Estimates, from a fitted model

compound | ML-estimated shear modulus G [GPa]
CaSb3 is 20
Pb2Yb2S7 is 24
Zr3SiC2 is 120
NiN2 is 130
Eu3Si2 is 26
Ca(PF6)2 is 10
As0.9P0.1 is 26
K2Na2RuO4 is 21
Be6Na4C3Se2O20 is 30
B2P is 150
CaIr0.65V0.35O3 is 55
Pb0.94Sn0.06 is 11
FeGdMo is 41
In2AgSbSe2 is 16
Mn0.24Al0.76Ni3 is 80
RhFeF6 is 33
Ta3Os is 120
Se0.05O0.95 is 5.7
Ga0.2Ge0.8 is 37
Sn0.04Sb0.96 is 21
Mg0.9Cu0.1CO3 is 58
Ti0.885Mg0.0056Cr0.1064O0.0018 is 42
Li3V is 10
Al1.044Pd0.8498Rh0.0542Pt0.048 is 64
Ta0.99Tb0.01C0.964 is 220
Na10Zn3Si2Ge3As12 is 18
Ag2MnIn (Fm-3m) is 24
Al2Mn3Si3 is 90
Mn3As7 is 54
Y1.75B0.25O3 is 66
Zn0.4O0.6 is 50
GeCl2 is 9